Source of all values: a machine-learned model estimating the named method's output, not calculations or measurements. Some random noise has been added.

Within the estimated HSE06 approximation, the pair stabilization energy (energy saved by combining two neutral defects into a neutral complex) for a vacancy left by a missing Sb atom and substitutional P on the Sb site in adjacent positions in the zinc-blende GaSb lattice takes the value about 0.0 eV.
The estimated r2SCAN functional places the work of separation after relaxation for Sn(100) on Mo2N(101) (anti-anatase structure) with 2.6 atoms/nm² of F between them (remark: not checked against measurements) at 1.0 J/m2.
The estimated r2SCAN best-site segregation energy (interface minus semiconductor interior) for an interface between MgPd and Si(111) containing the Be_Si substitutional defect (remark: an idealized interface) is -1.18 eV.
Result for germanium with the Cl interstitial sitting right next to the Cl interstitial, estimated HSE06 level, neutral-state binding energy: -0.3 eV.
Evaluating the dopant segregation energy for a single Pt interstitial where VCoSi meets Si(111) (remark: an idealized interface) with estimated r2SCAN gives -2.4 eV.
The estimated r2SCAN number for the segregation energy (dopant energy at the best interface site minus that inside the semiconductor) of Sb on the Si sublattice placed at the Pt-on-SiGe(001) interface (remark: an idealized interface) is about -1.0 eV.
If you need the work of separation (relaxed, with the impurity staying on whichever surface gives the lower energy) for the Pd(111)-on-rhombohedral MoB2-type MoB2(10-14) interface carrying an amount of F equivalent to 0.88 ML (remark: not checked against measurements), estimated r2SCAN gives 0.61 J/m².
The table lists the estimated r2SCAN segregation energy for one Ti atom in an interstitial position at the interface between Pd5B2 (relaxed from COD 1525620) and Ge(111) (remark: an idealized interface) as -1.8 eV.
With the estimated r2SCAN functional, the relaxed work of adhesion for the interface between Ni(111) and fluorite-type BaF2(111) containing 7.6 H atoms per square nanometre (remark: not checked against measurements) works out to about 0.4 J/m2.
